Machine-learning estimates, not calculations

With ML-predicted hybrid DFT (HSE06), we obtain for Y on Hf's site next to interstitial vanadium (V, which isn't a vacancy) in monoclinic HfO2 [P21/c] an E_bind (positive = bound) for Y_Hf (q = -1) + vanadium_i (q = 0) → (Y_Hf–vanadium_i) (q = -1) of 0.23 eV.
With ML-estimated HSE06, we obtain for the F_i-H_i complex in silicon a binding energy of the neutral pair of 2.07 eV.